Values estimated by a neural network for materials that may not exist (not calculations):

Formula  Space group  Method  Shear modulus G [GPa]
KPaSb2  No. 166  ML-r2SCAN+rVV10  17.9
Nb5Mo4Au  No. 123  ML-DFT (r2SCAN)  62